According to ML-r2SCAN+rVV10, germanium-tellurium-sulfur glass (35 at.% Ge, 61 at.% Te and 4 at.% S) (remark: a learned potential made the glass) has a density of 5.29 g/cm³. According to ML-DFT (r2SCAN), LiGaCr2O8 in R3 has a hole mass of 6.9 m_e.